Surrogate-model predictions for real and hypothetical materials:

With ML-r2SCAN, we obtain for orthorhombic Sc₃Hf₂Sb₃ (Immm, orthorhombic) a real permittivity ε′ at 633 nm of 4.

With ML-r2SCAN+rVV10, we obtain for monoclinic Sc₂HfS₄ (C2/m, monoclinic) a real permittivity ε′ at 633 nm of 1.

Calculations on tetragonal TiGa₄Ca₃ (P4/mmm, tetragonal) with ML-r2SCAN yield a real permittivity ε′ at 633 nm of -3.

With ML-r2SCAN, we obtain for tetragonal Sc₄P₃ (I4/mmm, tetragonal) a real permittivity ε′ at 633 nm of 5.

Calculations on tetragonal ScNi₁₅Al₄ (P4/mmm, tetragonal) with ML-r2SCAN yield a real permittivity ε′ at 633 nm of -10.

With ML-r2SCAN, we obtain for La2PdGa12 (P4/nbm) a real permittivity ε′ at 633 nm of -1.

With ML-r2SCAN+U, we obtain for trigonal Sr₃Ge₂IrO₉ (P3̄m1, trigonal) a real permittivity ε′ at 633 nm of 5.

Calculations on rhombohedral Y₄Ni₂HfPt (R3̄m, rhombohedral) with ML-r2SCAN yield a real permittivity ε′ at 633 nm of -2.

Calculations on monoclinic Sr₂Pd₆GaP (Pm, monoclinic) with ML-r2SCAN yield a real permittivity ε′ at 633 nm of 1.

Calculations on orthorhombic Ta₁₄WCo (Cmmm, orthorhombic) with ML-r2SCAN yield a real permittivity ε′ at 633 nm of -4.

Calculations on orthorhombic YMg₂GaSi (Pmm2, orthorhombic) with ML-r2SCAN yield a real permittivity ε′ at 633 nm of 2.

With ML-r2SCAN, we obtain for tetragonal LaSc₄Ga₅ (P4/mmm, tetragonal) a real permittivity ε′ at 633 nm of -3.